Within ML-DFT (r2SCAN), Ge2In4Mg3 (118) (space group I4/mmm, No. 139) is found to have a work function of 3.91 eV.